Estimated by a model fitted to DFT

Crystal & Method & Remark & Work of separation [J/m²] \\
\hline
film of L12 CuAu$_3$(100) on orthorhombic bismuth oxysulfide (110) & ML-estimated r2SCAN+rVV10 & this method failed a lab check: work of separation & 1.03 \\